La2Ni2Ge3Au3 in R3m, No. 160; ML-DFT (r2SCAN); C44 35.6 GPa
Ca3InAs3 in Pnma, No. 62; ML-r2SCAN+rVV10; C44 30.5 GPa
zirconium pyroarsenate in Pa-3, No. 205; ML-DFT (r2SCAN); C44 43.4 GPa
Ba12Pd6Zn in Im-3; ML-DFT (r2SCAN); C44 7.8 GPa
Y2TlZn2Ag in Pmma, No. 51; ML-DFT (r2SCAN); C44 41.5 GPa
Ir2PdGa3 in P4/mmm, No. 123; ML-DFT (r2SCAN); C44 64.1 GPa
HfZrGa3 in Cmcm, No. 63; ML-DFT (r2SCAN); C44 82.6 GPa
Zn(OH)2·H2O in P1, No. 1; ML-r2SCAN+U; C44 14.7 GPa